Estimates, from a fitted model

For each compound: ML-estimated band-gap energy [eV]; ML-estimated Young's modulus [GPa]
Ti$_{2}$Hf$_{3}$Y$_{6}$Se$_{19}$ | 0.51 80
Sn$_{0.99}$Ta$_{0.01}$O$_{2}$ | 3.85 263
Al2Ag2SO3 | 2.70 89
SnMgSrO$_{4}$ | 4.54 184
ordered Zn$_{0.5}$Hg$_{0.5}$S | 1.71 64
RbTb$_{0.85}$V$_{0.15}$S$_{2}$ | 2.05 62
CsSm0.6Gd0.4GeSe4 | 2.18 30.6
Ga$_{2}$Ag$_{2}$GeSe$_{6}$ | 1.96 49.4